At the ML-r²SCAN level, orthorhombic Au₃Mo₁₀Cr₁₅Y₂ (Imm2) shows a largest principal plasma frequency of 2.3 eV.
According to ML-r²SCAN, tetragonal GaSrLa (P4/nmm) has an interband part of Im ε(ω) at a photon energy of 0.75 eV of 27.